* Mn3O16P4Sb (space group Cm, No. 8), neutral O-site vacancy (V_O), O-rich regime: ML-r2SCAN+U E_form 2.05 eV
* Al9B6N4ScTa3 (space group F-43m, No. 216), neutral N-site vacancy (V_N), N-rich regime: ML-DFT (r2SCAN) E_form 3.21 eV
* Cs2NiO2 (space group P-3m1, No. 164), neutral O-site vacancy (V_O), O-rich regime: ML-r2SCAN+U E_form 4.10 eV
* CaNi2Co (space group P63/mmc), neutral Co vacancy, Co-rich: ML-DFT (r2SCAN) E_form 1.11 eV
* Mn3Hf20B6 (space group Fm-3m), neutral B vacancy, B-rich: ML-DFT (r2SCAN) E_form 2.23 eV
* BaSb2S4 (space group C2), neutral Sb vacancy, Sb-rich: ML-r2SCAN+rVV10 E_form 1.98 eV
* Fe6NbSi5Ti3 (space group P1, No. 1), neutral Si-site vacancy (V_Si), Si-rich regime: ML-DFT (r2SCAN) E_form 3.24 eV
* Ni2HgCTeS3 (space group Cm), neutral Ni vacancy, Ni-rich: ML-DFT (r2SCAN) E_form 1.01 eV
* La4SSe3 (space group Pm-3m, No. 221), neutral Se-site vacancy (V_Se), Se-rich regime: ML-r2SCAN+rVV10 E_form 5.05 eV
* Ca5Ge2P6 (space group Pbam, No. 55), neutral Ge-site vacancy (V_Ge), Ge-rich regime: ML-DFT (r2SCAN) E_form 1.94 eV
* Al8Ir16Sr2V7 (space group P21/m, No. 11), neutral vanadium-site vacancy (v_V), V-rich regime: ML-DFT (r2SCAN) E_form 2.22 eV
* Zr2CoSi2 (space group C2/m), neutral Co vacancy, Co-rich: ML-DFT (r2SCAN) E_form 1.73 eV
* As4NbO20Ta3 (space group P21, No. 4), neutral O-site vacancy (V_O), O-rich regime: ML-DFT (r2SCAN) E_form 2.10 eV
* AlC4N2 (space group P3, No. 143), neutral N-site vacancy (V_N), N-rich regime: ML-DFT (r2SCAN) E_form 4.90 eV
* Ra2CoMoO6 (space group Fm-3m), neutral Mo vacancy, Mo-rich: ML-r2SCAN+U E_form 11.28 eV
* Cu2S12V7 (space group P-1, No. 2), neutral Cu-site vacancy (v_Cu), Cu-rich regime: ML-DFT (r2SCAN) E_form 0.61 eV